MgSe (magnesium selenide) [P6_3mc], point defect Mg_{i} by ML-DD-RSH-CAM (remark: further charges may be stable) → charge-state transition level (0/+) referenced to the VBM 4.01 eV